Machine-learning estimates, not calculations

## Ti₃InN (100) (Pm3̄m)/LaSb (100) (Fm3̄m) interface
estimated r2SCAN+rVV10 results
work of separation W_sep: 1.49 J m⁻²

## RuO₂ (101) (P4₂/mnm)/Sr (101̄0) (P6₃/mmc) interface
estimated r2SCAN+rVV10 results
work of separation W_sep: 3.09 J m⁻²

## CdSnP₂ (100) (I4̄2d)/BaO (100) (Fm3̄m) interface
estimated r2SCAN+rVV10 results
work of separation W_sep: 0.32 J m⁻²

## Lu (0001) (P6₃/mmc)/BaH₂ (001) (Pnma) interface
estimated r2SCAN+rVV10 results
remark: this method failed a lab check: work of separation
work of separation W_sep: 1.4 J m⁻²

## Ir (110) (Fm3̄m)/LaCu₂ (101̄1) (P6/mmm) interface
estimated r2SCAN+rVV10 results
work of separation W_sep: 4.26 J m⁻²

## CoSi (110) (P2₁3)/Pm (0001) (P6₃/mmc) interface
estimated r2SCAN+rVV10 results
work of separation W_sep: 3.21 J m⁻²

## Pm-3m HoHg(110) on Pm-3m YB6(110)
estimated r2SCAN+rVV10 results
work of separation W_sep: 2.64 J m⁻²

## P4/mbm YB4(100) on Fm-3m Au(100)
estimated r2SCAN+rVV10 results
work of separation W_sep: 2.77 J m⁻²

## I4/m Ga2Te5(100) on R-3m Ba2PCl(0001)
estimated r2SCAN+rVV10 results
work of separation W_sep: 0.43 J m⁻²

## Pnnm PtGe2(101) on Fm-3m CaTe(100)
estimated r2SCAN+rVV10 results
remark: this method failed a lab check: work of separation
work of separation W_sep: 1.02 J m⁻²

## Pm-3n V3Si(110) on I-42m V3S(110)
estimated r2SCAN+rVV10 results
work of separation W_sep: 4.51 J m⁻²

## PtSe₂ (0001) (P3̄m1)/WSe₂ (0001) (P6₃/mmc) interface
estimated r2SCAN+rVV10 results
remark: this method failed a lab check: work of separation
work of separation W_sep: 0.33 J m⁻²

## Zr₅Si₃ (0001) (P6₃/mcm)/Ir (111) (Fm3̄m) interface
estimated r2SCAN+rVV10 results
work of separation W_sep: 4.92 J m⁻²

## Pbam Ru5Si3(010) on Fm-3m Co(111)
estimated r2SCAN+rVV10 results
work of separation W_sep: 3.98 J m⁻²

## Fm-3m Rh(100) on Fd-3m Si(110)
estimated r2SCAN+rVV10 results
remark: this method failed a lab check: work of separation
work of separation W_sep: 5.38 J m⁻²

## Nb₃B₂ (100) (P4/mbm)/Au (100) (Fm3̄m) interface
estimated r2SCAN+rVV10 results
work of separation W_sep: 3.62 J m⁻²

## CoSn (101̄0) (P6/mmm)/Ta (110) (Im3̄m) interface
estimated r2SCAN+rVV10 results
work of separation W_sep: 3.81 J m⁻²

## WN (101̄0) (P6̄m2)/BaTiO₃ (100) (P4mm) interface
estimated r2SCAN+rVV10 results
remark: this method failed a lab check: work of separation
work of separation W_sep: 1.51 J m⁻²

## Ag₂BaSnSe₄ (010) (I222)/Sr₂NI (0001) (R3̄m) interface
estimated r2SCAN+rVV10 results
work of separation W_sep: 0.64 J m⁻²

## Co (101̄0) (P6₃/mmc)/BaNb₄O₆ (001) (P4/mmm) interface
estimated r2SCAN+rVV10 results
work of separation W_sep: 2.12 J m⁻²

## Ni₃B (001) (Pnma)/SrSn (010) (Cmcm) interface
estimated r2SCAN+rVV10 results
work of separation W_sep: 2.14 J m⁻²

## Pt (100) (Fm3̄m)/Ta₂Si (211) (I4/mcm) interface
estimated r2SCAN+rVV10 results
work of separation W_sep: 5.65 J m⁻²

## Ba₃SnO (110) (Pm3̄m)/ZrSi₂ (001) (Cmcm) interface
estimated r2SCAN+rVV10 results
work of separation W_sep: 1.2 J m⁻²

## LuMg (111) (Pm3̄m)/FeAs₂ (001) (Pnnm) interface
estimated r2SCAN+rVV10 results
remark: this method failed a lab check: work of separation
work of separation W_sep: 3.65 J m⁻²